A machine-learned model estimated all of the following values to approximate the stated functional; they are not calculations or measurements. Some random noise has been added.

The entry for the Zr interstitial and substitutional Pt in adjacent positions in the silicon lattice (remark: all defects neutral) records the surrogate HSE06 pair binding energy as 1.6 eV.
Our surrogate HSE06 estimate of the neutral-pair binding energy for the nearest-neighbour configuration of one Fe atom in an interstitial position and an extra Al atom between lattice sites in germanium is about 1.9 eV.
For the neutral binding energy (referenced to the two isolated neutral defects, positive if pairing is favoured) of the nearest-neighbour configuration of Cl at an interstitial site and Sc at an interstitial site in Si, surrogate HSE06 yields 1.0 eV.
Surrogate HSE06 | a vacancy decorated with two Se and one N on adjacent substitutional sites in silicon | total binding energy (energy released on assembling the neutral cluster from isolated neutral defects) | 7.8 eV
If you need the incremental interstitial binding energy for the Cl interstitial attached to a cluster of four Be substituted next to a vacancy in silicon (remark: all defects neutral), surrogate HSE06 gives 5.7 eV.
Here the binding energy (drop in energy from two distant neutral defects to one neutral pair) for SiGe with Ca occupying one Ge site sitting right next to one Ru atom in place of a host Ge atom is given by surrogate HSE06 as about 0.52 eV.
Using surrogate HSE06, we find that the interstitial trapping energy for the dopant-decorated vacancy BeV in silicon after capturing one Sc atom in an interstitial position (remark: all defects neutral) is 4.2 eV.
[surrogate HSE06] The association energy (energy released on pairing, with all species neutral) for one Ti atom in place of a host Ge atom and Br on the Ge sublattice on neighbouring sites in germanium is 2.3 eV.
Surrogate HSE06 puts the binding energy (cost of moving the two defects far apart, all species neutral) for silicon containing Mn at an interstitial site and In substituting for Si as nearest neighbours at 1.73 eV.
